# Approximate values from a learned model for real and hypothetical materials (not first-principles results)

| Crystal | Symmetry | Case | Theory | Remark | Result |
|---|---|---|---|---|---|
| MnRh₃Sb₄(100) slab | Pmc2₁, orthorhombic | - | ML-r2SCAN+rVV10 | - | work function φ 4.71 eV |
| Ta₃InC₂ | P6₃/mmc, hexagonal | - | ML-DFT (r2SCAN) | - | enthalpy of formation -0.56 eV per atom |
| CeAl₇Cu₂Pd₂Pt₂ | P6̄m2, hexagonal | - | ML-DFT (r2SCAN) | - | predicted band gap 0.00 eV |
| TaN(100)/ML WSi₂N₄ | - | - | ML-r2SCAN+rVV10 with HSE06 band edges | this method failed a lab check | n-type SBH 0.09 eV |
| K2Na3Li3Hf4O12 | P63/mcm | - | ML-DFT (r2SCAN) | - | predicted band gap 4.51 eV |
| Sr6LaFe(BO3)6 | R-3 | Sb on O's site | ML-r2SCAN with HSE06 band edges | further charges may be stable | charge-state transition level (0/1-) referenced to the VBM 2.99 eV |
| Ti₂CuBe₃ | P6₃/mmc, hexagonal | - | ML-DFT (r2SCAN) | - | compression modulus 134 GPa |
| P63/mmc MnAs(10-10) on P42/mnm ZnF2(110), fit 3 | - | - | ML-r2SCAN+rVV10 with HSE06 band edges | this method failed a lab check | n-type SBH 1.43 eV |
| Bi₃WO₆Cl₃(123̄1) slab | P6₃/m, hexagonal | - | ML-r2SCAN+rVV10 | - | ionization energy 7.29 eV |
| Sb(0001) on B2O3(01−11) (trigonal boria structure) | - | - | ML-r2SCAN+rVV10 | this method failed a lab check | interfacial work of separation 0.19 J/m2 |
| LaBi₂(001) slab | P4₂/mmc, tetragonal | - | ML-RPBE | - | energy of hydrogen adsorption with the revised Perdew–Burke–Ernzerhof (RPBE) functional 0.13 eV |
| KZr₂ | Pa3̄, cubic | (K_Zr + Zr_K) defect complex, charge: 0 | ML-DFT (r2SCAN) | - | formation energy of a pair of neighbouring anti-site defects 1.54 eV |
| Ag2CdTiTe2Se2 | C2 | neutral Ag vacancy, Ag-rich | ML-r2SCAN+rVV10 | - | formation energy E_f 0.51 eV |
| Al₄Os₂C | P6̄m2, hexagonal | - | ML-DFT (r2SCAN) | - | compression modulus 194 GPa |
| a-(ZrO₂)₀.₉₇₄(La₂O₃)₀.₀₂₆ | - | - | ML-DFT (r2SCAN) | a learned potential made the glass | static relative permittivity ε_r 24.4 |
| Mn₂Rh₃Pt₄ | C2/m, monoclinic | - | ML-DFT (r2SCAN) | - | plasma frequency ω_p 2.83 eV |
| a-Ga₇As₈Te₈₅ | - | - | ML-hybrid DFT (HSE06) | a learned potential made the glass | predicted electronic gap not counting tail states 1.16 eV |
| a-Ge₀.₅Nb₀.₅O₁.₃₇N₀.₅₉ on Si₃Ge | - | - | ML-r2SCAN with hybrid band edges | a learned potential made the glass; this method failed a lab check | electron barrier height 0.36 eV |
| Mn2FAu2 | I4/mmm | (001) surface | ML-DFT (r2SCAN) | - | work function φ 4.78 eV |
| P63/mmc Ru(0001) on R-3 CrGeTe3(0001) | - | - | ML-r2SCAN+rVV10 | this method failed a lab check | interfacial work of separation 1.79 J/m2 |
| Zn₂Ti₃O₈(110) slab | C2/m, monoclinic | - | ML-DFT (r2SCAN) | - | ionization energy 7.39 eV |
| silicon aluminum lanthanum oxide glass (Al/(Si+Al+La) = 0.19, La/(Si+Al+La) = 0.13) | - | - | ML-DFT (r2SCAN) | a learned potential made the glass | formation energy -3.06 eV per atom |
| Rh₃GaGe₂(001) slab | P2₁/m, monoclinic | - | an ML model of the study of adsorption in HSE06 (starting from r2SCAN's structures) | - | E_ads of CO (HSE06) -1.48 eV |
| Hf₅Co₂Au₂ | P1̄, triclinic | - | ML-DFT (r2SCAN) | - | predicted band gap 0.00 eV |
| Ba₃Bi₂WO₉(0001) slab | P3̄c1, trigonal | - | ML-DFT (r2SCAN) | - | E_surf 0.45 J/m2 |
| Mg(0001) bonded to caesium chloride-type RuSi(110) | - | - | ML-r2SCAN+rVV10 | this method failed a lab check | interfacial work of separation 2.17 J/m2 |
| Rb₂SrCdI₆(011) slab | P2₁/c, monoclinic | - | ML-r2SCAN+rVV10 | - | E_surf 0.24 J/m2 |
| Mg₈Zn₃GaC₁₂(100) slab | P1, triclinic | - | ML-DFT (r2SCAN) | - | E_surf 0.83 J/m2 |
| Bi₃S₂Cl₁₀ | P1̄, triclinic | - | ML-r2SCAN+rVV10 | - | hole effective mass 10.4 m_e |
| V₂NiCo₅ | Amm2, orthorhombic | - | ML-DFT (r2SCAN) | - | shear modulus μ 116 GPa |
| amorphous Fe59Hf25Ti16 oxide | - | - | ML-DFT (r2SCAN) | a learned potential made the glass | static relative permittivity ε_r 18.6 |
| bcc Ga | Im3̄m, cubic | dilute Si impurity | ML-DFT (r2SCAN) | - | solution enthalpy referenced to the pure solute element 0.79 eV |